Surrogate-model predictions.

[ML-DFT-r2SCAN] LaCo₄GeIr₄Au (No. 81): compression modulus = 191 GPa
[ML-DFT-r2SCAN] As (No. 141), Zr at infinite dilution: dissolution energy from the elemental solute = -1.38 eV
[ML-DFT-r2SCAN] Li₃ClTe (No. 221): mh* = 0.69 m0
[ML-DFT-r2SCAN] a-Zr₃₆Ni₂₈B₃₆ (remark: a learned potential made the glass): material density = 6.78 g cm⁻³
[ML-r2SCAN+rVV10] K2Rb9As3S13 (P213) (remark: without LO-TO splitting): highest-frequency Γ mode without LO–TO splitting = 417 cm^-1
[ML-r2SCAN+rVV10] sodium(110)/tugarinovite-type molybdenum dioxide (−101) interface (remark: this method failed a lab check): work of separation = 1.42 J/m²
[ML-r2SCAN on a learned potential's paths] Ta₅Si₃ (No. 193), silicon vacancy (V(Si)) diffusion, path: the easiest: migration energy barrier = 1.73 eV
[ML-r2SCAN+rVV10 with HSE06 band edges] Al3Sc(111) on BaO-ended BaZrO3(001) (cubic perovskite structure): Ec − EF at the interface = 0.87 eV
[ML-r2SCAN+rVV10] RbLiCdCl₄ (No. 108): mh* = 2.54 m0
[ML-DFT-r2SCAN] AlInGeS (P1), (101) surface: surface energy σ = 0.65 J/m²
[ML-DFT-HSE06] Sn₂HfZrS₆ (No. 225): optical permittivity ε_opt = 10.4
[ML-r2SCAN+rVV10] Rb₂CN₂ (No. 2): E_form = -0.57 eV atom⁻¹
[ML-r2SCAN+rVV10 with HSE06 band edges] calcium stannate (10-14) [R-3]/MgAs₄(101) [P4₁2₁2] junction: valence band offset (CaSnO₃ relative to MgAs₄) = -3.14 eV
[ML-DFT-r2SCAN] (100)-oriented WO₃ surface (No. 33), from the bulk band edges: ionisation energy = 8.55 eV
[ML-DFT-r2SCAN] boron phosphide (110) contacted by Gd₃Si₅: interfacial energy = 0.81 J/m²
[ML-DFT-r2SCAN] Hf (No. 194), Bi at infinite dilution: dissolution energy from the elemental solute = -0.21 eV